## trigonal Ca2F3Br [#164]
ML-r²SCAN results
refractive index: 1.596